Neural-network predictions for materials that may not exist:

With ML-r2SCAN, we obtain for MgZnTe2 (P-4m2) a predicted energy band gap of 2.18 eV.
Calculations on Sn$_2$Mg$_2$CaAs$_3$P$_3$ (P-1) with ML-r2SCAN yield a predicted energy band gap of 0.48 eV.
With ML-r2SCAN, we obtain for GeTaN$_3$ (I-4m2) a predicted energy band gap of 0.70 eV.
Calculations on MoCrRuPt (Pmmm) with ML-r2SCAN yield a predicted energy band gap of 0.00 eV.
Calculations on MnPtTeO$_6$ (P2$_1$/c) with ML-r2SCAN+U yield a predicted energy band gap of 1.01 eV.
With ML-r2SCAN, we obtain for Ca$_3$LiSbO$_6$ (R-3c) a predicted energy band gap of 4.38 eV.
Calculations on Nb$_3$CaN$_3$ (I4$_1$32) with ML-r2SCAN yield a predicted energy band gap of 0.00 eV.
With ML-r2SCAN+U, we obtain for NiAl2O4 (P4122) a predicted energy band gap of 4.29 eV.
Calculations on Gd6Fe8Si3Bi (R-3) with ML-r2SCAN yield a predicted energy band gap of 0.00 eV.
Calculations on Ni$_3$ZnLa$_4$As$_3$S$_5$ (Imm2) with ML-r2SCAN yield a predicted energy band gap of 0.00 eV.
Calculations on H$_{10}$C$_6$SNO$_3$ (P2) with ML-r2SCAN+rVV10 yield a predicted energy band gap of 3.55 eV.
Calculations on In$_3$Co$_{28}$Sr$_{18}$ (I4/mmm) with ML-r2SCAN yield a predicted energy band gap of 0.00 eV.
Calculations on Ti3NbMn4 (Pmmm) with ML-r2SCAN yield a predicted energy band gap of 0.00 eV.
Calculations on Pd$_2$N$_2$BrF (Amm2) with ML-r2SCAN+rVV10 yield a predicted energy band gap of 0.06 eV.
With ML-r2SCAN, we obtain for InTiZr$_2$ (Cm) a predicted energy band gap of 0.00 eV.
Calculations on MnSr$_3$ (P6$_3$/mcm) with ML-r2SCAN+rVV10 yield a predicted energy band gap of 0.00 eV.